ML-DFT-HSE06 predicts that Ba4HfTh3O12 (I4mm) has an electronic permittivity of 3.81.